{"compound": "triclinic PdTl8Zr2Rb4S12", "space_group": "P-1", "method": "ML-r²SCAN+rVV10", "cohesive energy [eV/atom]": 3.8}
{"compound": "YZr2N3", "space_group": "I4/mmm", "method": "ML-r²SCAN", "cohesive energy [eV/atom]": 6.9}
{"compound": "triclinic La2Mn2Mo2P20W", "space_group": "P1", "method": "ML-r²SCAN", "cohesive energy [eV/atom]": 4.3}
{"compound": "tetragonal PdMg8", "space_group": "I4/mmm", "method": "ML-r²SCAN+rVV10", "cohesive energy [eV/atom]": 2.2}
{"compound": "YScTiSe", "space_group": "R3m", "method": "ML-r²SCAN", "cohesive energy [eV/atom]": 4.7}
{"compound": "K2NpSbTe4", "space_group": "P2/m", "method": "ML-r²SCAN+rVV10", "cohesive energy [eV/atom]": 3.4}
{"compound": "orthorhombic Ga2Ir5As6", "space_group": "Pbam", "method": "ML-r²SCAN", "cohesive energy [eV/atom]": 4.9}
{"compound": "tetragonal CdSc2Ge2", "space_group": "P4/mbm", "method": "ML-r²SCAN", "cohesive energy [eV/atom]": 4.0}
{"compound": "monoclinic Bi5Ga5Sc6La6Se2", "space_group": "C2/m", "method": "ML-r²SCAN+rVV10", "cohesive energy [eV/atom]": 4.6}
{"compound": "rhombohedral Pt17Cr7Ta5Mg7", "space_group": "R-3m", "method": "ML-r²SCAN", "cohesive energy [eV/atom]": 5.5}
{"compound": "tetragonal Ir2Ga3Mn4Sc9", "space_group": "P4/mmm", "method": "ML-r²SCAN", "cohesive energy [eV/atom]": 4.5}
{"compound": "monoclinic Ti2FeLaO7", "space_group": "C2", "method": "ML-r²SCAN", "cohesive energy [eV/atom]": 6.5}
{"compound": "Mg6CuPN2", "space_group": "P4/mmm", "method": "ML-r²SCAN", "cohesive energy [eV/atom]": 3.3}
{"compound": "monoclinic GdYBaO4", "space_group": "P2_1/c", "method": "ML-r²SCAN", "cohesive energy [eV/atom]": 6.6}
{"compound": "monoclinic Al4Sc4Y5", "space_group": "C2/m", "method": "ML-r²SCAN", "cohesive energy [eV/atom]": 4.2}
{"compound": "orthorhombic BeCu3S4", "space_group": "Cmm2", "method": "ML-r²SCAN", "cohesive energy [eV/atom]": 3.9}
{"compound": "orthorhombic N2O3", "space_group": "P2_12_12_1", "method": "ML-r²SCAN+rVV10", "cohesive energy [eV/atom]": 3.6}
{"compound": "tetragonal ZnNiKF6", "space_group": "I4/mcm", "method": "ML-r²SCAN", "cohesive energy [eV/atom]": 3.7}
{"compound": "La2IrAuGa", "space_group": "P21/m", "method": "ML-r²SCAN", "cohesive energy [eV/atom]": 5.1}
{"compound": "La2CoFeSi4", "space_group": "P21/m", "method": "ML-r²SCAN", "cohesive energy [eV/atom]": 5.1}
{"compound": "orthorhombic MgBa2P2", "space_group": "Cmc2_1", "method": "ML-r²SCAN+rVV10", "cohesive energy [eV/atom]": 3.9}
{"compound": "rhombohedral Ga2Zn2MgP4", "space_group": "R-3m", "method": "ML-r²SCAN", "cohesive energy [eV/atom]": 3.0}
{"compound": "tetragonal Co2Mn2BaGe3", "space_group": "P4mm", "method": "ML-r²SCAN", "cohesive energy [eV/atom]": 3.9}
{"compound": "tetragonal Ga4Ni3RhSr2", "space_group": "P-4m2", "method": "ML-r²SCAN", "cohesive energy [eV/atom]": 3.9}